Estimated by a model fitted to DFT

1. NbP (001) [I41md] on a HgF2 (111) [Fm-3m] substrate: ML-estimated r2SCAN+rVV10 (remark: this method failed a lab check: work of separation) work of separation 4.03 J/m²
2. Pmmn CuTe(001) on Pnma Ni3B(010): ML-estimated r2SCAN+rVV10 work of separation 1.84 J/m²
3. Ru (0001) on a TaSi2 (0001) substrate: ML-estimated r2SCAN+rVV10 (remark: this method has passed no lab check, and failed one on pairs that react) work of separation 4.97 J/m²
4. MoC (10-10) [P-6m2] on a TiIr3 (110) [Pm-3m] substrate: ML-estimated r2SCAN+rVV10 work of separation 5.32 J/m²
5. Pmmn Cu3Al(001) on P63mc CdS(10-10): ML-estimated r2SCAN+rVV10 (remark: this method failed a lab check: work of separation) work of separation 1.09 J/m²
6. TaB (010) [Cmcm] on a Tl2PtCl6 (100) [Fm-3m] substrate: ML-estimated r2SCAN+rVV10 (remark: this method failed a lab check: work of separation) work of separation 1.54 J/m²
7. Pb (111) [Fm-3m] on a CaMg2Sb2 (0001) [P-3m1] substrate: ML-estimated r2SCAN+rVV10 (remark: this method failed a lab check: work of separation) work of separation 0.68 J/m²
8. Bi4Si3O12 (110) [I-43d] on a Na2Te (110) [Fm-3m] substrate: ML-estimated r2SCAN+rVV10 work of separation 0.79 J/m²